Surrogate-model predictions

1. Sn(101)/LaRhO3(001) interface: ML-estimated r2SCAN+rVV10 (remark: this method failed a lab check: work of separation) interfacial work of separation 1.82 J m⁻²